Crystal & Symmetry & Case & Method & Remark & Result \\
\hline
S-Se-Sb glass (43 at.% Se and 12 at.% Sb, balance S) & - & - & ML-r2SCAN+rVV10 & a learned potential made the glass & density 3.6 g/cm³ \\
W-Al-Zr-B-O glass (cation ratio W:Al:Zr:B = 65:12:11:12) & - & - & ML-r2SCAN with HSE06's shift & a learned potential made the glass; this method failed a lab check & predicted Tauc gap 4.2 eV \\
Y6Mn4Al3Zn21Co2 & R-3m & - & ML-DFT-r2SCAN & - & plasma frequency 2.2 eV \\
orthorhombic BiAg$_2$Na$_4$As & Amm2, no. 38 & Na vacancy & ML-r2SCAN with HSE06 band edges & further charges may be stable & transition level above valence band (+1/0) 0.0 eV \\
triclinic Hg$_4$Mg$_4$SeS$_7$ & P$\bar{1}$, no. 2 & - & ML-DFT-r2SCAN & - & electronic permittivity 5.6 \\
ZrNi2Si2 on AlN(000-1) & - & - & ML-DFT-r2SCAN & - & interface energy 2.1 J/m² \\
hexagonal CrP$_2$ & P6$_3$/mmc, no. 194 & - & ML-DFT-r2SCAN & - & shear modulus 133 GPa \\
Hf8Ta4Sn5C8 & P-6m2 & - & ML-DFT-r2SCAN & - & formation energy -0.8 eV per atom \\
Ru (10$\bar{1}$0) (P6$_3$/mmc) covered by Hf$_2$S (10$\bar{1}$0) (P6$_3$/mmc), coincidence cell 3 & - & - & ML-r2SCAN+rVV10 & this method failed a lab check & work of separation 4.2 J/m² \\
orthorhombic Zr$_5$P$_3$ & Pmna, no. 53 & - & ML-DFT-r2SCAN & without LO-TO splitting & highest zone-center phonon 369 cm⁻¹ \\
monoclinic Cu$_2$SiH$_3$ & Cc, no. 9 & substitutional Mo impurity at the Cu site, under the most favorable growth conditions for the defect & ML-r2SCAN with HSE06 band edges & further charges may be stable & formation energy with Fermi level in mid gap 4.5 eV \\
K4Cu2Te2S & P-1 & at 300 K & ML-DFT-r2SCAN & - & isotopically pure lattice thermal conductivity 0.7 W/(m K) \\
In$_x$Ga$_{1-x}$As (x = 0.0625)/InAs$_{1-x}$P$_x$ (x = 0.5625) interface, pseudomorphic on In$_{0.375}$Al$_{0.625}$As(001) & - & - & ML-HSE06+SOC & this method failed a lab check & electron barrier from the first layer into the second -0.1 eV \\
amorphous Sc69Si19Mg12 oxide & - & - & an ML model of a learned potential & - & density 3.5 g/cm³ \\
orthorhombic PdRu$_6$V$_5$ & Immm, no. 71 & - & ML-DFT-r2SCAN & - & shear modulus 102 GPa \\
tetragonal Cu$_2$Ni$_5$GeB$_2$ & P4/mbm, no. 127 & - & ML-DFT-r2SCAN & - & formation energy -0.2 eV per atom \\
tetragonal Al$_8$Na$_{14}$Rb$_2$H$_{35}$F$_5$ & P4/nmm, no. 129 & - & ML-DFT-HSE06 & - & predicted band gap 4.0 eV \\
Al(Li) alloy at 450 K & - & - & ML-DFT-r2SCAN & - & free energy of segregation to grain boundaries -0.2 eV \\
hexagonal InCuSrS$_3$ & P6$_3$/m, no. 176 & - & ML-DFT-HSE06 & - & predicted band gap 1.8 eV \\
Ag2Al2SeTe3 & C2 & Se on Al's site & ML-r2SCAN with HSE06 band edges & further charges may be stable & transition level above valence band (0/-1) 0.7 eV \\
Rh (111)/Ca-terminated orthorhombic perovskite-type CaZrO$_3$ (010) interface & - & - & ML-r2SCAN+rVV10 & this method failed a lab check & work of separation 1.3 J/m² \\
Sc6Na2Pb & Immm & - & ML-DFT-PBEsol & - & shear modulus 22 GPa \\
Sn(100) on LaAlO3(10−10) (rhombohedral perovskite structure) & - & - & ML-r2SCAN+rVV10 with HSE06 band edges & - & electron barrier 1.6 eV \\
monoclinic Sr$_6$Se$_5$S & C2/m, no. 12 & - & ML-r2SCAN and r2SCAN+rVV10 & - & electronic permittivity 4.7 \\